At the ML-r2SCAN+rVV10 level, I-42d ZnSiAs2(110) on P4/nmm InBi(001) (remark: this method failed a lab check) shows a work of separation of 0.4 J/m².